We used a machine-learned model to estimate what the named method would give for every value below; these are not calculations or measurements. Some random noise has been added.

ML-estimated HSE06 predicts the binding energy (drop in energy from two distant neutral defects to one neutral pair) for an interstitial H atom directly beside one Bi atom in place of a host Ge atom in quartz-type GeO2 to be about 1.98 eV.
Applied to the nearest-neighbour pair of Sr at a site normally held by Al and substitutional La on the Al site in wurtzite AlN, ML-estimated HSE06 gives the neutral-state binding energy as about 0.21 eV.
For a defect pair in SiGe (F-43m) with the Bi-on-Ge substitution next to an interstitial Ru atom, the pair dissociation energy (energy needed to split the neutral pair into isolated neutral defects) at the ML-estimated HSE06 level of theory is 0.3 eV.
For a system consisting of Mo at an interstitial site trapped by the C4V complex in Si (remark: all defects neutral), the ML-estimated HSE06 incremental interstitial binding energy is about 2.5 eV.
Entry for the defect in silicon made by adding an interstitial Ru atom to a vacant site bordered by one Sb in substitutional positions (remark: all defects neutral): ML-estimated HSE06 interstitial trapping energy = 3.6 eV.
